Machine-learning estimates, not calculations

{"compound": "monoclinic HfO2", "space_group": "P21/c", "system": "Mn on Hf's site next to interstitial Fe", "method": "ML-predicted HSE06", "binding energy for Mn_Hf⁰ + Feᵢ³⁺ -> (Mn_Hf–Feᵢ)³⁺ (energy cost of separating the pair) [eV]": 0.8}
{"compound": "α-quartz SiO2", "space_group": "P3221", "system": "Ga on Si's site next to Zn on Si's site", "method": "ML-estimated HSE06", "binding energy for Ga_Si⁰ + Zn_Si⁺ -> (Ga_Si–Zn_Si)⁺ (energy cost of separating the pair) [eV]": 1.12}
{"compound": "Si (elemental silicon)", "system": "Naᵢ-Oᵢ associate", "method": "ML-HSE06", "binding energy for neutral pair from neutral constituents (energy cost of separating the pair) [eV]": 0.35}
{"compound": "GaAs (gallium monoarsenide)", "system": "Ca_Ga-Ta_Ga associate", "method": "ML-estimated HSE06", "binding energy for Ca_Ga⁻ + Ta_Ga²⁺ -> (Ca_Ga–Ta_Ga)⁺ (energy cost of separating the pair) [eV]": 0.61}
{"compound": "bixbyite In2O3", "space_group": "Ia-3", "system": "P on O's site next to Se on O's site", "method": "ML-HSE06", "binding energy for P_O⁺ + Se_O⁰ -> (P_O–Se_O)⁺ (energy cost of separating the pair) [eV]": 0.89}
{"compound": "InGaZnO₄ (indium gallium zinc oxide)", "space_group": "No. 10", "system": "Si_Zn-V_O associate, alloy with ordered site occupancy", "method": "ML-predicted HSE06", "binding energy for p-type limit, E_F = E_v (energy cost of separating the pair) [eV]": -1.07}
{"compound": "GaN (gallium mononitride)", "system": "As_N-Y_Ga associate", "method": "ML-estimated HSE06", "binding energy for As_N⁺ + Y_Ga⁰ + 3 h⁺ -> (As_N–Y_Ga)⁴⁺ (energy cost of separating the pair) [eV]": 0.01}
{"compound": "alpha-tin(II) oxide", "space_group": "No. 129", "system": "Fe_Sn-Te_O associate", "method": "ML-estimated HSE06", "binding energy for Fe_Sn⁰ + Te_O⁰ -> (Fe_Sn–Te_O)⁰ (energy cost of separating the pair) [eV]": 0.28}
{"compound": "ZnSe (zinc monoselenide)", "system": "Sr_Zn-V_Se associate", "method": "ML-estimated HSE06", "binding energy for Sr_Zn⁰ + V_Se⁰ -> (Sr_Zn–V_Se)⁰ (energy cost of separating the pair) [eV]": 0.77}
{"compound": "GaSb (gallium(III) antimonide)", "system": "F_Sb-Hf_Ga associate", "method": "surrogate HSE06", "binding energy for neutral pair from neutral constituents (energy cost of separating the pair) [eV]": 1.13}
{"compound": "diamond-cubic Ge", "space_group": "Fd-3m", "system": "interstitial Ge next to interstitial Na", "method": "ML-predicted HSE06", "binding energy for E_F = E_v + E_g/2 (energy cost of separating the pair) [eV]": 0.34}
{"compound": "β-Ga2O3", "space_group": "C2/m", "system": "Te on O's site next to a vacancy of Ga", "method": "surrogate HSE06", "binding energy for neutral pair from neutral constituents (energy cost of separating the pair) [eV]": 4.99}
{"compound": "4H-carborundum", "system": "pair made of substitutional Ag on the Si site and substitutional vanadium on the Si site", "method": "ML-HSE06", "binding energy for neutral pair from neutral constituents (energy cost of separating the pair) [eV]": 1.11}
{"compound": "MgO (magnesium monoxide)", "system": "F_O-Fe_Mg associate", "method": "ML-estimated HSE06", "binding energy for neutral pair from neutral constituents (energy cost of separating the pair) [eV]": 1.39}
{"compound": "beta-trisilicon tetranitride", "system": "Crᵢ-Naᵢ associate", "method": "estimated HSE06", "binding energy for Crᵢ⁻ + Naᵢ⁺ -> (Crᵢ–Naᵢ)⁰ (energy cost of separating the pair) [eV]": 1.48}
{"compound": "monoclinic ZrO2", "space_group": "P21/c", "system": "S on O's site next to interstitial O", "method": "ML-predicted HSE06", "binding energy for S_O²⁺ + Oᵢ⁰ -> (S_O–Oᵢ)²⁺ (energy cost of separating the pair) [eV]": 2.72}